Machine-learning estimates, not calculations

## wurtzite GaN (P63mc), single Na atom replacing Ga with interstitial N as its nearest neighbour
estimated HSE06 results
binding energy (positive if they attract) (Na_Ga(-1) + N_i(+1) → Na_Ga–N_i(0)): 2.23 eV

## orthorhombic Si2N2O, complex of an As atom occupying a N site and substitutional K on the Si sublattice
surrogate HSE06 results
complex binding energy with E_F at the conduction band's bottom: 0.08 eV

## diamond cubic Si (Fd-3m), Te-on-Si substitution adjacent to one Li atom in an interstitial position
ML-predicted HSE06 results
binding energy (positive if they attract) (Fermi level at mid-gap): -0.17 eV

## 4H-SiC, 1NN complex of the O-on-Si substitution with the As-on-Si substitution
estimated HSE06 results
binding energy associated with As_Si(+1) + O_Si(+1) → As_Si–O_Si(+2): -0.13 eV

## α-quartz SiO2, Ca occupying one Si site paired with Al occupying one Si site at nearest-neighbour distance
surrogate HSE06 results
E_B (neutral): 1.92 eV

## monoclinic ZrO2 (P21/c), C on O's site next to interstitial O
ML-HSE06 results
remark: shallow levels aren't counted
transition level above valence band (+2/0): 3.42 eV

## anatase TiO2, Mo at a site normally held by Ti adjacent to Sc substituting for Ti
ML-predicted HSE06 results
binding energy associated with Mo_Ti(0) + Sc_Ti(-1) → Mo_Ti–Sc_Ti(-1): -0.01 eV

## zircon-type HfSiO4, nearest-neighbour configuration of Ta occupying one Si site and Fe substituting for Hf
ML-predicted HSE06 results
fixed-charge binding energy for Fe_Hf(0) + Ta_Si(+1) → Fe_Hf–Ta_Si(+1): 0.4 eV

## bixbyite In2O3, single Zr atom replacing In with a single Ga atom replacing O as its nearest neighbour
estimated HSE06 results
energy lowering upon pairing, Ga_O(+3) + Zr_In(+1) → Ga_O–Zr_In(+4): -1.02 eV

## zinc-blende InP (F-43m), selenium atom occupying a phosphorus site beside iron replacing an indium atom
estimated HSE06 results
pair binding energy at total charge +1: 0.11 eV

## A-La2O3, substitutional aluminum on the lanthanum sublattice next to carbon substituting for lanthanum
ML-estimated HSE06 results
remark: shallow levels aren't counted
ε(-5/-6) − E_V: 5.15 eV

## cubic Y2O3 (Ia-3), first-neighbour pair formed by substitutional Ga on the Y site and the C_i defect
estimated HSE06 results
remark: shallow levels aren't counted
+4/+2 level, VBM-referenced: 2.27 eV

## ferroelectric orthorhombic HfO2, Cu occupying one Hf site immediately neighbouring a single Sc atom replacing Hf
ML-predicted HSE06 results
complex binding energy for total charge -1: 0.6 eV

## β-Ga2O3, Ag at a Ga site next to substitutional Hf on the Ga sublattice
ML-HSE06 results
remark: shallow levels aren't counted
ε(+1/0) − E_V: 1.11 eV

## cubic GaP, interstitial Be next to interstitial Fe
ML-estimated HSE06 results
remark: shallow levels aren't counted
thermodynamic charge transition level (+2/+1) from the valence band: 1.07 eV

## rutile germanium oxide (No. 136), interstitial vanadium diffusion, net charge +5
estimated DFT-r2SCAN results
migration barrier: 0.94 eV